Li2CdAs4O12 (space group R-3, rhombohedral) by ML-r²SCAN+rVV10 -> E_f -1.60 eV/atom
Sn2SbTe2 (space group R3m, rhombohedral) by ML-r2SCAN meta-GGA -> E_f -0.17 eV/atom